Rough figures, taken from calculations and perturbed at random

Formula, Symmetry, System, Functional, Remark, Result
β-Si3N4, -, B_Si-Si_N pair, approximate HSE06, B_Si–Si_N can rearrange into a lower defect, pair binding energy (B_Si(0) + Si_N(+2) → B_Si–Si_N(+2)) 3.96 eV
monoclinic HfO2, P21/c, Sn on Hf's site next to W on Hf's site, approximate HSE06, -, energy of the +1/0 transition above the valence band top 3.52 eV
bixbyite In2O3, Ia-3, Sn on In's site next to interstitial O, approximate HSE06, -, binding energy (positive if they attract) (Sn_In(+1) + O_i(-2) → Sn_In–O_i(-1)) 0.89 eV
wurtzite ZnO, -, Cl on O's site next to a vacancy of Zn, approximate HSE06, -, equilibrium binding energy at the conduction band's bottom 2.2 eV
wurtzite BeO, -, "Ar(i), q = 0", approximate HSE06, -, migration enthalpy (in all three dimensions) 1.18 eV
silicon, -, complex of gallium substituting for silicon and tellurium replacing a silicon atom, approximate HSE06, -, complex binding energy for total charge +1 1.48 eV
zinc-blende GaAs, -, first-neighbour pair formed by the Be_Ga substitutional defect and an empty Ga lattice site, approximate HSE06, Be_Ga–v_Ga can rearrange into a lower defect; v_Ga can rearrange into a lower defect, defect-pair binding energy for Be_Ga(-1) + v_Ga(-3) → Be_Ga–v_Ga(-4) -1.54 eV
"crystalline InGaZnO4, with Ga and Zn ordered in rows", -, 1NN complex of a single W atom replacing In with one F atom in place of a host O atom, approximate HSE06, -, charge-conserving binding energy for F_O(+1) + W_In(+1) → F_O–W_In(+2) -0.5 eV
monoclinic ZrO2, P21/c, complex of carbon on the oxygen site and a germanium atom occupying a zirconium site, approximate HSE06, some electrons of C_O–Ge_Zr(-4) may be the host's own, association energy for C_O(-2) + Ge_Zr(-2) → C_O–Ge_Zr(-4) -0.91 eV
GaN, P63mc, "F(i) with charge -1, wurtzite", approximate r2SCAN, -, migration barrier (along [0 0 1]) 2.19 eV
β-Ga2O3, -, nearest-neighbor pair of Li at a Ga site and F on the O site, approximate HSE06, -, fixed-charge binding energy (q = 0) 1.36 eV
zinc-blende GaP, F-43m, first-neighbour pair formed by Cd occupying one Ga site and the V_Ga defect, approximate HSE06, Cd_Ga–v_Ga can rearrange into a lower defect; v_Ga can rearrange into a lower defect, equilibrium binding energy at mid-gap -0.69 eV
litharge-type SnO, -, Pd on interstitial sites carrying total charge 0, approximate r2SCAN, -, activation energy for migration (within the (0 0 1) plane) 0.47 eV
bixbyite Sc2O3, -, Co_int in charge state +3, approximate HSE06, "r2SCAN's barrier changed by -0.30 eV from the smaller supercell to the larger, so it may not be converged in the cell's size; At the highest saddle the closed shell isn't the lowest electronic state; If the spin changes on the way, to 2 unpaired electrons, the barrier in r2SCAN in the smaller cell could be as low as 2.16 eV; If the spin changes on the way, to 4 unpaired electrons, the barrier in r2SCAN could be as low as 2.07 eV; If the spin changes on the way, to 4 unpaired electrons, the barrier in HSE06 could be as low as 1.94 eV", kinetic barrier to long-range diffusion (in all three dimensions) 3.06 eV
4H-SiC, -, O_C-O_i complex, approximate HSE06, -, "+2/0 level, VBM-referenced 0.4 eV"
zinc-blende SiGe, F-43m, "V_Ge vacancy, an ordered alloy", approximate HSE06, v_Ge(0) can rearrange into a lower defect; v_Ge(-1) can rearrange into a lower defect, E_C − ε(0/-1) -0.05 eV
α-quartz SiO2, -, one Na atom in an interstitial position paired with Al on the Si sublattice at nearest-neighbour distance, approximate HSE06, -, complex binding energy with E_F at the valence band's top -0.06 eV
rock-salt MgO, -, nearest-neighbor pair of substitutional Sc on the Mg sublattice and Li substituting for Mg, approximate HSE06, at or just beyond a band edge in HSE06, 0/-1 ionization level above the VBM 6.34 eV
HfZrO4, Pc, "Sr_Hf substitution beside Al on the Zr site, an ordered alloy", approximate HSE06, -, "energy lowering upon pairing, Al_Zr(-1) + Sr_Hf(-2) → Al_Zr–Sr_Hf(-3) 0.03 eV"
α-Al2O3, -, nearest-neighbor pair of a H_i interstitial and a N atom occupying an O site, approximate HSE06, -, pair binding energy at total charge +1 0.43 eV
wurtzite AlN, -, interstitially diffusing In in charge state +3, approximate r2SCAN, "r2SCAN's barrier changed by +0.38 eV from the smaller supercell to the larger, so it may not be converged in the cell's size; In r2SCAN a form with the displaced host atom further from the guest, or the host further rearranged, lies up to 0.3 eV below the lowest compact form", hopping barrier for long-range diffusion (within the (0 0 1) plane) 1.53 eV
Si2N2O, -, "Ta interstitial in charge state +2, orthorhombic, unpaired electrons: 3", approximate r2SCAN, -, hopping barrier for long-range diffusion (along [0 0 1]) 1.3 eV
anatase TiO2, -, Mg replacing a Ti atom paired with N replacing an O atom, approximate HSE06, Mg_Ti–N_O(+5) has rearranged away from the named sites; Mg_Ti–N_O(+5) may not be converged, E(+5/+2) − E_VBM 2.39 eV
"hafnon, HfSiO4", -, F_O-F_O complex, approximate HSE06, the host may rearrange around F_O–F_O(-2); some electrons of F_O–F_O(-4) may be the host's own, (-2/-4) level measured from the valence band maximum 6.91 eV
hexagonal La2O3, P-3m1, one O atom in an interstitial position immediately neighbouring a single O interstitial, approximate HSE06, -, ε(-2/-4) referenced to the valence band edge 2.23 eV
MoS2, -, "Pd interstitial [0], bulk 2H", approximate HSE06, -, energy barrier for diffusion (excluding formation) (within the (0 0 1) plane) 0.71 eV
fluorite CaF2, -, La_Ca substitutional defect paired with the La-on-Ca substitution at nearest-neighbour distance, approximate HSE06, -, "+1/0 level, VBM-referenced 8.44 eV"
quartz-type GeO2, -, Y_Ge-H_i pair, approximate HSE06, the host may rearrange around Y_Ge–H_i(-2); at or just beyond a band edge in HSE06, 0/-2 thermodynamic level (from VBM) 5.28 eV
BN, F-43m, "Si on the B site paired with a B vacancy, q = -2, zinc-blende", approximate r2SCAN, -, kinetic barrier to long-range diffusion (in all three dimensions) 3.47 eV
zinc-blende AlAs, F-43m, nearest-neighbour pair of a single Al vacancy and Te on the As sublattice, approximate HSE06, v_Al can rearrange into a lower defect, binding energy for Te_As(+1) + v_Al(-3) → Te_As–v_Al(-2) 1.77 eV
bixbyite Y2O3, -, Ge substituting Y and migrating via a Y vacancy [-2], approximate HSE06, -, migration energy (in all three dimensions) 2.63 eV
ZrSiO4, -, "Ca in interstitial configuration [+2], zircon-type", approximate r2SCAN, -, diffusion barrier (along [0 0 1]) 0.34 eV